Estimated by a model fitted to DFT

cubic GeTe(100) deposited on PbS(111)
functional: surrogate r²SCAN+rVV10
work of separation: 0.3 J/m²

Pt2Te3(0001) deposited on TmTl(111)
functional: surrogate r²SCAN+rVV10
work of separation: 1.7 J/m²